Approximate values: calculated results with some random noise added.

With exchange and correlation described by approximate PBE0, the (0/+) thermodynamic transition level above the valence band edge for a magnesium–sulfur defect pair (Mg$_{\mathrm{Al}}$–S$_{\mathrm{N}}$) in w-AlN is about 0.81 eV.
Checked the approximate DFT (r2SCAN) metastable (2−/−) thermodynamic transition level above the valence band edge for a hafnium–oxygen defect pair (Hf$_{\mathrm{Si}}$–O$_{\mathrm{N}}$) in β-Si$_3$N$_4$ (remark: the host may rearrange around Hf_Si–O_N(-1)) and got about 5.02 eV.
Based on approximate DFT (r2SCAN), the (0/+) thermodynamic transition level above the valence band edge for an oxygen–hydrogen defect pair (O$_{\mathrm{S}}$–H$_{\mathrm{i}}$) in 2H-WS$_2$ (No. 194) is estimated at about 1.01 eV.
The metastable (+/2+) thermodynamic transition level above the valence band edge obtained with approximate DFT (r2SCAN) for a carbon–nitrogen defect pair (C$_{\mathrm{O}}$–N$_{\mathrm{O}}$) in β-Ga$_2$O$_3$ is about 1.66 eV.
